Surrogate-model predictions

crystal	theory	remark	interface separation energy [J/m²]
TaN (11$\bar{2}$0) [P$\bar{6}$2m]/BaMg$_{2}$Sb$_{2}$ (10$\bar{1}$1)	ML-estimated r2SCAN+rVV10	this method failed a lab check: work of separation	1.04
CuSe$_{2}$ (010)/ferroelectric orthorhombic ZrO$_{2}$ (210)	ML-estimated r2SCAN+rVV10	this method failed a lab check: work of separation	0.66
Mo$_{3}$Al$_{2}$C (110)/ScF$_{3}$ (110)	ML-estimated r2SCAN+rVV10	this method failed a lab check: work of separation	0.98
P63/mmc Ta2GaC(0001) on I-4 Cu2ZnSnS4(100)	ML-estimated r2SCAN+rVV10	this method failed a lab check: work of separation	3.07